Approximate values: calculated results with some random noise added.

Here the work of separation (WoS) for cubic FeSi (110) deposited on cubic AlP (110) is given by approximate r2SCAN+rVV10 as 1.60 J/m².
System: tetragonal CuBSe2 (101) deposited on tetragonal BaSrTi2O6 (100) [perovskite (110)]; functional: approximate r2SCAN+rVV10; work of separation (WoS): about 0.7 J/m².
At the approximate r2SCAN+rVV10 level, the work of separation (WoS) for cubic ScAs (100) deposited on cubic Ge (100) (remark: this method failed a lab check: work of separation) is 1.24 J/m².
Density functional theory with approximate r2SCAN+rVV10 puts the work of separation (WoS) for rhombohedral MoB2 (01-12) deposited on tetragonal YVO4 (100) (remark: this method failed a lab check: work of separation) at 2.2 J/m².
As for P6/mmm LaGa2(10-12) on P4/nmm SrHBr(001) (remark: this method failed a lab check: work of separation), the work of separation (WoS) with approximate r2SCAN+rVV10 comes out at about 0.67 J/m².
For a system consisting of the rock salt-type BaO (001)–Au (111) interface (remark: this method failed a lab check: a work of adhesion's change between two substrates), the approximate r2SCAN+rVV10 interfacial cleavage energy is about 0.88 J/m².
Going by approximate r2SCAN+rVV10, the work of separation (WoS) for trigonal SrMg2N2 (0001) deposited on hexagonal CaTa4O11 (11-20) should be about 1.88 J/m².
Our approximate r2SCAN+rVV10 estimate of the work of separation (WoS) for cubic SrMg (100) deposited on orthorhombic Ti9Se2 (010) is 1.83 J/m².
The short answer is that the approximate r2SCAN+rVV10 work of separation (WoS) for orthorhombic LaRh (010) deposited on tetragonal CrO2 (100) is 2.69 J/m².
For tetragonal Ca4P2O (001) deposited on orthorhombic Cd2GeAs4 (001), we find the approximate r2SCAN+rVV10 work of separation (WoS) to be about 0.54 J/m².
With exchange and correlation described by approximate r2SCAN+rVV10, the work of separation (WoS) for hexagonal BN (0001) deposited on orthorhombic BaAu2P4 (011) is about 0.6 J/m².
For cubic LaPb3 (100) deposited on tetragonal Nb4N5 (001), the approximate r2SCAN+rVV10 work of separation (WoS) is 2.0 J/m².
If approximate r2SCAN+rVV10 is used for Cmcm NiB(111) on P-4m2 Ga2AsP(100) [zincblende (110)] (remark: this method failed a lab check: work of separation), the resulting work of separation (WoS) is about 1.26 J/m².
When the C (0001) (graphite type)–Tl (0001) interface (remark: this method failed its lab check) is treated with approximate r2SCAN+rVV10, the interfacial cleavage energy is about 0.12 J/m².
Approximate r2SCAN+rVV10 | monoclinic Ca3WO6 (001) deposited on orthorhombic SrBi2Ta2O9 (100) | work of separation (WoS) | about 1.91 J/m²
If approximate r2SCAN+rVV10 is used for monoclinic CaGa4O7 (20-1) deposited on hexagonal BaAgP (0001), the resulting work of separation (WoS) is 2.16 J/m².
